Estimates, from a fitted model

Each compound, then its ML-estimated fundamental gap [eV]
SiSnS3, 2.6
AgNa2Al6BrO10, 4.6
LiH6BrO6, 5.3
LaBe3P3 (space group P6_3/mmc), 0.44
NiMnRh2O6 (space group R-3), 1.1
ScGaS1.5O1.5, 2.8
Li2Eu0.2604Sm1.5996Nb3O10, 1.8
Cd0.3Ca0.7O, 4.1